Estimated by a model fitted to DFT

Compound	Theory	Remark	Result
hexagonal WC(10-11)/tetragonal In(110)	ML-estimated r²SCAN+rVV10	-	work per unit area to separate the interface into two free surfaces 2.46 J/m²
TiSi2(001) (Fddd)/orthorhombic In4Se3(010)	ML-estimated r²SCAN+rVV10	this method failed a lab check: work of separation	work per unit area to separate the interface into two free surfaces 0.67 J/m²
orthorhombic BaSiO3(001)/rhombohedral NaRhO2(10-14)	ML-estimated r²SCAN+rVV10	-	work per unit area to separate the interface into two free surfaces 0.7 J/m²
hexagonal Nb2AlC(10-10)/tetragonal Ca4Sb2O(001)	ML-estimated r²SCAN+rVV10	this method failed a lab check: work of separation	work per unit area to separate the interface into two free surfaces 1.23 J/m²
Zn(0001) on NiGe(011) (MnP structure)	ML-estimated r²SCAN+rVV10	this method has passed no lab check, and failed one on pairs that react	reversible work per unit area to separate the interface into two free surfaces 1.57 J/m²
tetragonal TaNi2(112)/hexagonal GaN(10-10)	ML-estimated r²SCAN+rVV10	this method failed a lab check: work of separation	work per unit area to separate the interface into two free surfaces 2.88 J/m²
cubic MgPd(111)/rhombohedral Fe2O3(0001)	ML-estimated r²SCAN+rVV10	this method failed a lab check: work of separation	work per unit area to separate the interface into two free surfaces 2.85 J/m²
P63/mmc Ho(10-11) on Pbcn V2C(010)	ML-estimated r²SCAN+rVV10	-	work per unit area to separate the interface into two free surfaces 3.8 J/m²